Formula  Space group  Method  Remark  Result
HgAl2O4  P21/c  ML-r²SCAN+rVV10  -  electron effective mass 0.44 m0
Ta2SiC  P63/mmc  ML-r2SCAN  -  ω_p 4.62 eV
melt-quenched amorphous La0.35Hf0.34Al0.31O1.67  -  ML-r²SCAN with HSE06's shift  a learned potential made the glass; this method failed a lab check  predicted optical band gap (Tauc) 5.66 eV
La3LuO6  Cmc21, #36  ML-r2SCAN  -  bulk modulus B_0 118 GPa